Read every value below as a machine-learned estimate of what the stated method would give, not as a calculation or measurement. Some random noise has been added.

In ML-estimated r2SCAN, the interfacial segregation energy (energy at the preferred interface site, taking the semiconductor interior as zero) associated with one Nb atom in an interstitial position at an interface site in the ErPt3/SiGe(001) stack (remark: an idealized interface) is about -1.92 eV.
With the ML-estimated r2SCAN functional, the segregation energy (final minus initial energy as the dopant leaves the semiconductor interior for the best interface site) for a single Pd interstitial at the buried interface of Hf4CuSi4-covered Si(110) (remark: an idealized interface) works out to about -2.7 eV.
Property: best-site segregation energy (interface minus semiconductor interior); system: Zr5Ge3 on Si(110) with an interstitial Sc atom at the interface (remark: an idealized interface); ML-estimated r2SCAN value: -2.37 eV.
With the ML-estimated r2SCAN functional, the interface segregation energy (lowest-energy interface site minus semiconductor bulk site) for the NbPtSi (relaxed from COD 1522281)/Si(001) heterointerface hosting a substitutional B atom (remark: an idealized interface) works out to -0.4 eV.
Turning to the B-on-Si substitution at the buried interface of FeCo2Si-covered Si(110) (remark: an idealized interface), the ML-estimated r2SCAN solute segregation energy (energy with the dopant at its preferred interface site less that with it in the semiconductor) amounts to about -0.10 eV.
The predicted interface segregation energy for H at an interstitial site at the boundary between Si(001) and a film of Bi (arsenic type) (remark: an idealized interface), using ML-estimated r2SCAN, is -0.4 eV.
In the ML-estimated r2SCAN description of VGe2 (CrSi2 type) on Si(111) with Mg occupying one Si site at the interface (remark: an idealized interface), the segregation energy per dopant atom is about -3.15 eV.
If you need the bulk-to-interface transfer energy (dopant energy at the best interface site minus that in the semiconductor) for one Hf atom in an interstitial position at the NbGe2 (CrSi2 type)/Si(001) interface (remark: an idealized interface), ML-estimated r2SCAN gives -3.02 eV.
